Properties predicted by machine learning for known or invented materials (not calculations):

Compound & Method & Remark & Interface separation energy [J/m^2] \\
\hline
film of Ga$_2$O$_3$ (01$\bar{1}$2) [R$\bar{3}$c] on Co (0001) [P6$_3$/mmc] & ML-r²SCAN+rVV10 & this method failed a lab check & 2.13 \\
film of MnIr (101) [P4/mmm] on Si (110) [Fd$\bar{3}$m] & ML-r²SCAN+rVV10 & this method failed a lab check & 3.87 \\
film of Zr$_5$Si$_3$ (0001) [P6$_3$/mcm] on CaMg$_2$As$_2$ (10$\bar{1}$1) [P$\bar{3}$m1] & ML-r²SCAN+rVV10 & this method failed a lab check & 1.57 \\
Pmc21 AlInN2(010) [wurtzite (10-10)] on Im-3m Fe(110) & ML-r²SCAN+rVV10 & this method failed a lab check & 3.01 \\
film of Mo$_3$Si (111) [Pm$\bar{3}$n] on GaSb (100) [F$\bar{4}$3m], fit 2 & ML-r²SCAN+rVV10 & this method failed a lab check & 3.30 \\
film of TiRe (100) [Pm$\bar{3}$m] on Si$_2$N$_2$O (110) [Cmc2$_1$], fit 2 & ML-r²SCAN+rVV10 & this method failed a lab check & 3.04 \\
film of Co (0001) [P6$_3$/mmc] on GaSe (0001) [P$\bar{6}$m2] & ML-r²SCAN+rVV10 & this method failed a lab check & 0.75 \\
P-3m1 SrMg2Bi2(0001) on Ia-3 Tm2O3(110) & ML-r²SCAN+rVV10 & this method failed a lab check & 1.22 \\
Pnma ThSe2(001) on Fm-3m CaS(100) & ML-r²SCAN+rVV10 & this method failed a lab check & 0.68 \\
film of Sr (0001) [P6$_3$/mmc] on TaON (100) [P2$_1$/c] & ML-r²SCAN+rVV10 & this method failed a lab check & 1.90 \\
film of TmIn$_3$ (110) [Pm$\bar{3}$m] on Cu$_3$Al (001) [Pmmn] & ML-r²SCAN+rVV10 & this method failed a lab check & 2.21 \\
Pbcm PbO(100) on Pmn21 Cu2CdSiSe4(010) & ML-r²SCAN+rVV10 & this method failed a lab check & 0.29 \\